About these data: all values are estimated by a machine-learned model of the named method and are neither calculated nor measured. Some random noise has been added.

Q: What is the ML-predicted r²SCAN segregation energy (final minus initial energy as the dopant leaves the semiconductor interior for the best interface site) for a single Ga atom replacing Ge at the plane of contact between Er3Si5 and Ge (001) (remark: an idealized interface)? A: -0.6 eV.
Density functional theory with ML-predicted HSE puts the neutral-pair binding energy for Bi at a site normally held by Te and Li substituting for Te in adjacent positions in the 1L-MoTe2 lattice at 0.86 eV.
ML-predicted r²SCAN relaxed separation energy per unit area for a film of Cd (0001) on Al-terminated Ti2AlN (0001) (211 MAX type) with 7.5 P atoms per square nanometre at the interface (remark: not checked against measurements): 0.7 J/m².
System: the Ru_i defect at an interface site in the Nb3Ge/Si (111) stack (remark: an idealized interface); functional: ML-predicted r²SCAN; interfacial segregation energy: -3.3 eV.
In the ML-predicted HSE description of a defect pair of vanadium at an interstitial site and a substitutional Na impurity at the Ga site in gallium(III) antimonide-I, the binding energy Eb (neutral pair from neutral constituents, > 0 is attractive) is 1.92 eV.
Going by ML-predicted r2SCAN+rVV10, the impurity-modified work of separation for the Al (001)-on-Al2O3 (0001) (corundum structure) interface carrying a sheet density of 5.1e14 Cr atoms per cm² (remark: this method failed a lab check: a work of adhesion's change between two substrates) should be 1.5 J/m².
Within ML-predicted r²SCAN, the bulk-to-interface transfer energy (dopant energy at the best interface site minus that in the semiconductor) for an extra Co atom between lattice sites at the junction of V3Sn and Si (111) (remark: an idealized interface) comes to -2.1 eV.
In the case of Co substituting for La neighboring Be substituting for La in rhombohedral LaAlO3, the binding energy (positive if they attract) (between neutral defects) from ML-predicted HSE is 0.3 eV.
The short answer is that the ML-predicted HSE E_bind (energy cost of separating the pair) for neutral pair from neutral constituents for a chromium interstitial defect next to boron-site cadmium in h-boron nitride (P63/mmc, hexagonal) is about 5.2 eV.
Method: ML-predicted r²SCAN; property: segregation energy (best interface site versus semiconductor bulk, negative values favour pile-up); structure: interstitial Cl in the interfacial region of Tl/Ge (001) (remark: an idealized interface); value: -3.0 eV.
With exchange and correlation described by ML-predicted HSE, the cluster binding energy (isolated neutral vacancy and dopants minus the neutral cluster) for a monovacancy with two Mg and two In substituted in its first shell in diamond-cubic germanium is 4.4 eV.
Result for the Li_i defect sitting between the La3In film and the Si (001) surface (remark: an idealized interface), ML-predicted r²SCAN level, bulk-to-interface transfer energy (dopant energy at the best interface site minus that in the semiconductor): -0.1 eV.
